compound	functional	interfacial dipole [eV]
GeS(100)/In₂Si₂O₇(110) junction	ML-r2SCAN+rVV10	-0.15
HfGeTe₄(010)/BaWO₄(001) junction	ML-r2SCAN+rVV10	0.02
I-42d CuGaS2(110) on R-3c Ba3W2O9(01-12)	ML-r2SCAN+rVV10	1.62
InN(101̄0)/Ag₄SiO₄(111) junction	ML-r2SCAN+rVV10	-0.25
Pmn21 Cu2MgSiS4(010) on I-42m Cu2CdSiTe4(001)	ML-r2SCAN+rVV10	-0.07
ZnGa₂O₄(111)/ThSiO₄(100) junction	ML-r2SCAN+rVV10	-0.90
BiOCl(001)/FeBO₃(101̄4) junction	ML-r2SCAN+rVV10	-0.25
Ta₂AlC(0001)/TiO₂(100) [P4₂/mnm] junction	ML-r2SCAN+rVV10	-0.39
tetragonal HfO₂(100)/ZrCoBi(100) junction	ML-r2SCAN+rVV10	-0.78
P-3m1 SiTe2(0001) on P63/mmc BaAgP(0001)	ML-r2SCAN+rVV10	3.36
FeCo(110)/Fe₂O₃(011̄2) junction	ML-r2SCAN+rVV10	0.42
Ba₂OTe(001)/WSe₂(0001) junction	ML-r2SCAN+rVV10	-0.29
Hf₃Si₂(110)/AlAs(110) junction	ML-r2SCAN+rVV10	-0.27
NiAl(111)/AgScO₂(0001) junction	ML-r2SCAN+rVV10	1.42
GaS(0001)/BaF₂(111) junction	ML-r2SCAN+rVV10	0.04
Na₃As(0001)/CaCd₂Sb₂(101̄1) junction	ML-r2SCAN+rVV10	-1.55
RuSi(100)/FeBO₃(101̄4) junction	ML-r2SCAN+rVV10	-0.98
ilmenite-type CaSnO₃(011̄2)/RuSb₂(110) junction, fit 2	ML-r2SCAN+rVV10	-0.91
Ag(111)/AlN(0001)B junction, fit 2	ML-r2SCAN+rVV10	0.51
CaGe₂O₅(010)/HfS₂(0001) junction	ML-r2SCAN+rVV10	-0.08
GaP(110)/InP(100) junction	ML-r2SCAN+rVV10	-0.22
Pm-3m MgAg(110) on R3m InGaZnO4(11-20)	ML-r2SCAN+rVV10	0.04
LaPd₃(111)/cubic CuI(110) junction	ML-r2SCAN+rVV10	-0.85
BAs(110)/ZrOS(100) junction	ML-r2SCAN+rVV10	1.22
R-3c NaNO3(10-11) on P2/c ScNbO4(010), fit 2	ML-r2SCAN+rVV10	-0.85
In(110)/hexagonal Si₃N₄(101̄0) junction, fit 2	ML-r2SCAN+rVV10	-1.32
ZnO(101̄0)/Al₄C₃(0001) junction	ML-r2SCAN+rVV10	0.69
Lu₂O₃(110)/CuInO₂(112̄0) junction	ML-r2SCAN+rVV10	-1.07
Ge(110)/NbPdSn(110) [F4̄3m] junction	ML-r2SCAN+rVV10	0.37
F-43m CdTe(110) on Pm-3m Ca3SnO(110)	ML-r2SCAN+rVV10	2.05
I4/mmm TaNi2(001) on R3m InGaZnO4(11-20)	ML-r2SCAN+rVV10	1.01
LaOCl(001)/Lu₂Ti₂O₇(100) junction	ML-r2SCAN+rVV10	-0.01